Machine-learning estimates, not calculations

According to ML-r2SCAN+rVV10, the gallium (010)/lithium tantalate (10−10) interface (remark: this method failed a lab check: a work of adhesion's change between two substrates) has a work of separation (WoS) of 0.74 J m⁻².
At the ML-r2SCAN+rVV10 level, Im-3m Ra(100) on C2/m Al2O3(100) (remark: this method failed a lab check: work of separation) shows a work of interfacial separation of 0.41 J m⁻².
According to ML-r2SCAN+rVV10, the orthorhombic Ir2Si (010)/L12 NbRh3 (100) interface has a work of interfacial separation of 5.33 J m⁻².
At the ML-r2SCAN+rVV10 level, the L21 Co2MnSn (100)/fcc gold (111) interface shows a work of interfacial separation of 3.12 J m⁻².
According to ML-r2SCAN+rVV10, the monoclinic HZO (001) [ferroelectric hafnia (100)]/tetragonal lithium hydroxide (001) interface has a work of interfacial separation of 0.91 J m⁻².
According to ML-r2SCAN+rVV10, P-6m2 NbN(10-10) on P21/c Ca3WO6(001) (remark: this method failed a lab check: work of separation) has a work of interfacial separation of 1.8 J m⁻².
According to ML-r2SCAN+rVV10, the wurtz-stannite Cu2CdSiS4 (010)/trigonal CaZn2As2 (10-11) interface has a work of interfacial separation of 0.49 J m⁻².
According to ML-r2SCAN+rVV10, the cubic scandium monosulfide (100)/chalcopyrite copper aluminum ditelluride (001) interface (remark: this method failed a lab check: work of separation) has a work of interfacial separation of 0.44 J m⁻².
According to ML-r2SCAN+rVV10, the hexagonal molybdenum disulfide (0001)/sillenite bismuth silicon oxide (110) interface has a work of interfacial separation of 0.28 J m⁻².
According to ML-r2SCAN+rVV10, the cubic iridium (111)/hexagonal ZrNi3 (10-11) interface has a work of interfacial separation of 4.84 J m⁻².
At the ML-r2SCAN+rVV10 level, the tetragonal Ti4O5 (100)/P-AuBr (001) interface (remark: this method failed a lab check: work of separation) shows a work of interfacial separation of 1.58 J m⁻².
At the ML-r2SCAN+rVV10 level, the tetragonal Hf3Si2 (100)/tetragonal ditantalum silicide (101) interface shows a work of interfacial separation of 3.76 J m⁻².
At the ML-r2SCAN+rVV10 level, the cubic hafnium nitride (100)/tetragonal nickel fluoride (110) interface (remark: this method failed a lab check: work of separation) shows a work of interfacial separation of 1.56 J m⁻².
According to ML-r2SCAN+rVV10, the cubic potassium bromide (100)/cubic calcium selenide (100) interface has a work of interfacial separation of 0.23 J m⁻².
According to ML-r2SCAN+rVV10, the CsCl-type NdCd (111)/rhombohedral Zr3O (0001) interface has a work of interfacial separation of 2.89 J m⁻².
According to ML-r2SCAN+rVV10, the B2 YAg (110)/A15 Nb3Te (110) interface has a work of interfacial separation of 2.97 J m⁻².
According to ML-r2SCAN+rVV10, the Cu3Au (111)/lithium fluoride (110) interface (remark: this method failed a lab check: a work of adhesion's change between two substrates) has a work of separation (WoS) of 0.54 J m⁻².
According to ML-r2SCAN+rVV10, the hexagonal tungsten carbide (10-10)/orthorhombic chrome carbide (100) interface has a work of interfacial separation of 5.52 J m⁻².
According to ML-r2SCAN+rVV10, P-6m2 WN(10-10) on Fm-3m GeTe(100) (remark: this method failed a lab check: work of separation) has a work of interfacial separation of 0.91 J m⁻².
At the ML-r2SCAN+rVV10 level, the cubic potassium hexachlorostannate (111)/rhombohedral RbNdO2 (0001) interface shows a work of interfacial separation of 0.63 J m⁻².
At the ML-r2SCAN+rVV10 level, the body-centered tetragonal indium (101)/cubic platinum diphosphide (100) interface (remark: this method failed a lab check: work of separation) shows a work of interfacial separation of 1.57 J m⁻².
At the ML-r2SCAN+rVV10 level, the hexagonal Hf5Al3N (0001)/NiAs-type rhodium monotelluride (10-11) interface shows a work of interfacial separation of 3.59 J m⁻².
According to ML-r2SCAN+rVV10, Pnma Ni2Ge(100) on P4/mmm MnIr(112) has a work of interfacial separation of 3.82 J m⁻².
According to ML-r2SCAN+rVV10, Pm-3m Ti3InN(100) on P-3m1 Hf2N2S(0001) (remark: this method failed a lab check: work of separation) has a work of interfacial separation of 3.03 J m⁻².